Estimates for ideal, clean interfaces

Within ML-predicted r2SCAN+rVV10, TiN(100) with a Th(110) overlayer is found to have an ideal work of separation (W_sep) of 1.69 J/m².
KLaS2(0001) with a RbPrSe2(0001) overlayer was studied in ML-predicted r2SCAN+rVV10, where its ideal work of separation (W_sep) equals 1.16 J/m².